Estimated by a model fitted to DFT

tetragonal Ag$_2$BaGeS$_4$ (001) on a tetragonal lithium hydroxide (001) substrate was studied in ML-estimated r²SCAN+rVV10, where its ideal work of separation (W$_{sep}$) equals 0.26 J/m^2. cubic ZrW$_2$ (100) on a tetragonal thorium oxysulfide (001) substrate was studied in ML-estimated r²SCAN+rVV10 (remark: this method failed a lab check: work of separation), where its ideal work of separation (W$_{sep}$) equals 2.28 J/m^2. Within ML-estimated r²SCAN+rVV10, hexagonal Ti$_2$AlC (0001) on a rhombohedral RbDyO$_2$ (10$\bar{1}$1) substrate (remark: this method failed a lab check: work of separation) is found to have an ideal work of separation (W$_{sep}$) of 1.66 J/m^2. Within ML-estimated r²SCAN+rVV10, hexagonal LaCu$_2$ (10$\bar{1}$0) on a hexagonal YCo$_5$ (10$\bar{1}$0) substrate is found to have an ideal work of separation (W$_{sep}$) of 3.54 J/m^2. Within ML-estimated r²SCAN+rVV10, cubic LaRh$_2$ (111) on an orthorhombic iron carbide (110) substrate is found to have an ideal work of separation (W$_{sep}$) of 2.68 J/m^2. tetragonal TiGa$_3$ (112) on a tetragonal CuBS$_2$ (101) substrate was studied in ML-estimated r²SCAN+rVV10 (remark: this method failed a lab check: work of separation), where its ideal work of separation (W$_{sep}$) equals 1.58 J/m^2. a film of nickel monoaluminide (110) on monazite-type lanthanum phosphate (010) was studied in ML-estimated r²SCAN+rVV10 (remark: this method failed a lab check: a work of adhesion's change between two substrates), where its separation work equals 0.51 J/m^2. P63/mmc Hf(10-11) on P21/c Ca3WO6(010) was studied in ML-estimated r²SCAN+rVV10 (remark: this method failed a lab check: work of separation), where its ideal work of separation (W$_{sep}$) equals 2.81 J/m^2. Within ML-estimated r²SCAN+rVV10, Pm-3m HoHg(111) on Fm-3m NiSi2(111) is found to have an ideal work of separation (W$_{sep}$) of 2.64 J/m^2. Within ML-estimated r²SCAN+rVV10, Ba(110) on SrO-ended SrTiO3(001) (cubic perovskite structure) (remark: this method failed a lab check: a work of adhesion's change between two substrates) is found to have a separation work of 0.63 J/m^2. Within ML-estimated r²SCAN+rVV10, rhombohedral Ba$_3$W$_2$O$_9$ (01$\bar{1}$2) on a cubic niobium iron antimonide (110) substrate is found to have an ideal work of separation (W$_{sep}$) of 1.12 J/m^2. Within ML-estimated r²SCAN+rVV10, Fm-3m Rh(111) on C2/m Ni3Sn4(100) is found to have an ideal work of separation (W$_{sep}$) of 3.46 J/m^2. Within ML-estimated r²SCAN+rVV10, Pnma LaRhO3(001) on P-43m Cu3VSe4(110) is found to have an ideal work of separation (W$_{sep}$) of 1.27 J/m^2. cubic barium fluoride (110) on a cubic LiAlSi (110) substrate was studied in ML-estimated r²SCAN+rVV10, where its ideal work of separation (W$_{sep}$) equals 0.97 J/m^2. Within ML-estimated r²SCAN+rVV10, orthorhombic ZrPtGe (100) on a cubic YRh$_2$ (110) substrate is found to have an ideal work of separation (W$_{sep}$) of 4.3 J/m^2. Within ML-estimated r²SCAN+rVV10, Fm-3m Co2FeSi(111) on Pm-3m LaMg(110) is found to have an ideal work of separation (W$_{sep}$) of 3.26 J/m^2.